Estimates from a network trained on simulations for known or invented materials (not simulated directly).

Compound, Functional, Valence offset (film less substrate) [eV]
F-43m CdS(111)A/P-4m2 AlInAs2(001) [zincblende (100)], ML-r2SCAN+rVV10 with HSE06 band edges, -1.08
R-3m Sb2Te2Se(0001)/C2/c Ta2O5(100), ML-r2SCAN+rVV10 with HSE06 band edges, 3.94